These calculated values have been blurred a little, so none is exact.

The approximate HSE06 + SOC value of the conduction-band offset (GaAs minus Al0.6875Ga0.3125As) for the interface of Al0.6875Ga0.3125As with gallium arsenide, strained to GaAs (001) is -0.30 eV.
[approximate dielectric-dependent hybrid + SOC] The conduction-band offset (Sr0.5Ca0.5Zr0.25Sn0.75O3 minus Ba0.5Pb0.5TiO3) for the interface of Ba0.5Pb0.5TiO3 with Sr0.5Ca0.5Zr0.25Sn0.75O3, strained to Ba0.5Pb0.5TiO3 (001) (remark: this method failed a lab check: barrier for electrons) is 1.49 eV.
For the conduction-band offset (CdTe minus Hg0.6875Mg0.3125Te) of the interface of Hg0.6875Mg0.3125Te with cadmium telluride, strained to Hg0.6875Mg0.3125Te (001), approximate HSE06 + SOC yields about 0.50 eV.
The conduction-band offset (Al0.6875Ga0.3125P minus In0.0625Ga0.9375P) obtained with approximate HSE06 + SOC for the interface of In0.0625Ga0.9375P with Al0.6875Ga0.3125P, strained to AlP (110) is -0.78 eV.
Here the conduction-band offset (Al0.8125Ga0.1875As0.6875P0.3125 minus In0.0625Ga0.9375As0.8125P0.1875) for the interface of In0.0625Ga0.9375As0.8125P0.1875 with Al0.8125Ga0.1875As0.6875P0.3125, strained to GaAs (001) is given by approximate HSE06 + SOC as 0.09 eV.
This section concerns the interface of In0.1875Ga0.8125As0.625Sb0.375 with In0.6875Al0.3125As0.4375Sb0.5625, strained to InAs (001), whose conduction-band offset (In0.6875Al0.3125As0.4375Sb0.5625 minus In0.1875Ga0.8125As0.625Sb0.375) in approximate HSE06 + SOC is 0.3 eV.
Applied to the interface of In0.9375Ga0.0625As0.625Sb0.375 with indium arsenide, strained to GaSb (001) (remark: a layer has next to no gap), approximate HSE06 + SOC gives the conduction-band offset (InAs minus In0.9375Ga0.0625As0.625Sb0.375) as -0.23 eV.
The approximate HSE06 + SOC result for the conduction-band offset (Ge minus Si0.75Ge0.25) of the interface of Si0.75Ge0.25 with germanium, strained to Si (001) is 0.41 eV.
Q: What is the approximate dielectric-dependent hybrid + SOC conduction-band offset (PbHfO3 minus BaHf0.75Ge0.25O3) for BaHf0.75Ge0.25O3/PbHfO3 on PbHfO3(001) (remark: this method failed a lab check: barrier for electrons)? A: about -1.24 eV.
According to approximate HSE06 + SOC, the conduction-band offset (Hg0.125Cd0.875S minus MgS0.8125Te0.1875) for the interface of MgS0.8125Te0.1875 with Hg0.125Cd0.875S, strained to InP (110) equals about -1.47 eV.
Note that the approximate HSE06 + SOC conduction-band offset (Hg0.1875Cd0.0625Mg0.75Se minus MgS0.5625Te0.4375) for the interface of MgS0.5625Te0.4375 with Hg0.1875Cd0.0625Mg0.75Se, strained to InP (001) is -0.87 eV.
The conduction-band offset (In0.5Ga0.5P minus In0.3125Ga0.6875P) for the interface of In0.3125Ga0.6875P with In0.5Ga0.5P, strained to GaAs (001), according to approximate HSE06 + SOC, is -0.2 eV.
Approximate HSE06 + SOC conduction-band offset (AlSb minus InAs0.9375Sb0.0625) for the interface of InAs0.9375Sb0.0625 with aluminum antimonide, strained to InAs (110): 1.16 eV.
The conduction-band offset (In0.1875Al0.4375Ga0.375As minus In0.0625Al0.9375As) obtained with approximate HSE06 + SOC for the interface of In0.0625Al0.9375As with In0.1875Al0.4375Ga0.375As, strained to GaAs (001) is -0.08 eV.
Based on approximate HSE06 + SOC, the conduction-band offset (Zn0.125Mg0.875S0.875Te0.125 minus In0.1875Al0.3125Ga0.5P) for the interface of In0.1875Al0.3125Ga0.5P with Zn0.125Mg0.875S0.875Te0.125, strained to MgS (110) (remark: this method failed a lab check: barrier for electrons) is estimated at 0.10 eV.
Evaluating the conduction-band offset (Hg0.625Cd0.375S0.75Se0.25 minus MgSe) for MgSe/Hg0.625Cd0.375S0.75Se0.25 on GaSb(001) with approximate HSE06 + SOC gives about -2.2 eV.
Method: approximate HSE06 + SOC; property: conduction-band offset (In0.4375Al0.5625P minus In0.4375Al0.5625As); structure: the interface of In0.4375Al0.5625As with In0.4375Al0.5625P, strained to In0.875Ga0.125P (001); value: -0.1 eV.
